{"formula": "amorphous 49SnO₂-34TiO₂-9SiO₂-8TeO₂ (mol%)", "xc": "ML-r2SCAN+rVV10", "remark": "a learned potential made the glass", "modulus of elasticity [GPa]": 107}
{"formula": "amorphous Sb51Si11W38", "xc": "ML-r2SCAN+rVV10", "remark": "a learned potential made the glass", "modulus of elasticity [GPa]": 73}
{"formula": "amorphous 63ZnO-37SiO₂ (mol%)", "xc": "ML-r2SCAN+rVV10", "remark": "a learned potential made the glass", "modulus of elasticity [GPa]": 79}
{"formula": "a-Ta₂₅C₃₀Ba₂₈S₁₇", "xc": "ML-r2SCAN+rVV10", "remark": "a learned potential made the glass", "modulus of elasticity [GPa]": 45}